Cs2BaThS4 (space group P2/m) was studied in ML-r2SCAN+rVV10, where its cohesive energy equals 4.87 eV/atom.

Li2Zn (space group C2221) was studied in ML-r²SCAN, where its cohesive energy equals 1.67 eV/atom.

Ni34Fe12N11 (space group Amm2) was studied in ML-r²SCAN, where its cohesive energy equals 4.75 eV/atom.

Sc2Zr3Ge5 (space group Ibam) was studied in ML-r²SCAN, where its cohesive energy equals 5.28 eV/atom.